Estimates for ideal, clean interfaces

| formula | theory | remark | ideal work of separation (W_sep) [J/m2] |
|---|---|---|---|
| LiPd(10-11) (P-6m2)/CdSe(10-10) (P6_3mc) interface | ML-estimated r2SCAN+rVV10 | this method failed a lab check: work of separation | 1.4 |
| YPd3(110) (Pm-3m)/TaC(100) (Fm-3m) interface | ML-estimated r2SCAN+rVV10 | - | 2.53 |